Estimated by a model fitted to DFT

* ZrSiSe(001) [P4/nmm] on a Ni2Si(100) [Pnma] substrate: surrogate r2SCAN+rVV10 W_sep 1.39 J m⁻²
* SrSnO3(001) [Pnma] on a PdS2(001) [Pbca] substrate: surrogate r2SCAN+rVV10 W_sep 0.41 J m⁻²
* CoGe(001) [C2/m] on a GeTe(100) [Fm-3m] substrate: surrogate r2SCAN+rVV10 (remark: this method failed a lab check: work of separation) W_sep 2.16 J m⁻²
* As2S3(010) [P21/c] on a ZnSnAs2(110) [I-42d] substrate: surrogate r2SCAN+rVV10 W_sep 0.34 J m⁻²
* Bi(01-12) [R-3m] on an Ir(111) [Fm-3m] substrate: surrogate r2SCAN+rVV10 W_sep 2.6 J m⁻²
* Sn(100) [I41/amd] on a Pb(111) [Fm-3m] substrate: surrogate r2SCAN+rVV10 W_sep 0.98 J m⁻²
* Mo(111) [Im-3m] on a Cd2GeAs4(100) [Pnma] substrate: surrogate r2SCAN+rVV10 (remark: this method failed a lab check: work of separation) W_sep 2.89 J m⁻²
* ZrNi3(10-10) [P63/mmc] on a Ni2In3(01-11) [P-3m1] substrate: surrogate r2SCAN+rVV10 W_sep 2.84 J m⁻²
* ScGe2(010) [Cmcm] on a Si(100) [Fd-3m] substrate: surrogate r2SCAN+rVV10 (remark: this method failed a lab check: work of separation) W_sep 2.91 J m⁻²
* AgBr(100) [Fm-3m] on a SnF3(100) [Fm-3m] substrate: surrogate r2SCAN+rVV10 W_sep 0.28 J m⁻²
* Nb3Te(100) [Pm-3n] on a Ti3SiC2(0001) [P63/mmc] substrate: surrogate r2SCAN+rVV10 W_sep 4.21 J m⁻²
* Pm-3m LaPb3(110) on P3221 SiO2(10-11): surrogate r2SCAN+rVV10 (remark: this method failed a lab check: work of separation) W_sep 2.18 J m⁻²